{"compound": "UAg4Sn8", "space_group": "I4/mmm", "system": "neutral U vacancy, U-rich", "method": "ML-r²SCAN", "defect formation energy [eV]": 1.34}
{"compound": "YPSe3S", "space_group": "#2", "system": "H(i) center, at the allowed chemical potentials that minimize its formation energy", "method": "ML-r²SCAN+rVV10 with HSE06 band edges", "remark": "further charges may be stable", "formation energy with Fermi level in mid gap [eV]": 1.25}
{"compound": "Ce3Ni5Ge2O15", "space_group": "#15", "method": "ML-HSE", "predicted band gap [eV]": 2.40}
{"compound": "Cs2KScI6", "space_group": "#225", "method": "ML-r²SCAN+rVV10", "predicted band gap [eV]": 2.82}
{"compound": "EuPd2SiAs", "space_group": "#107", "method": "ML-r²SCAN", "shear modulus [GPa]": 46.2}
{"compound": "Ni5AuTe8", "space_group": "F-43m", "system": "neutral Te vacancy, Te-rich", "method": "ML-r²SCAN", "defect formation energy [eV]": 1.41}
{"compound": "CdGa7Al7PbAs16", "space_group": "C2", "method": "ML-r²SCAN", "energy of formation [eV/atom]": -0.45}
{"compound": "CaCu4N2", "space_group": "#136", "method": "ML-r²SCAN", "phonon-limited resistivity at 300 K [μΩ cm]": 19.6}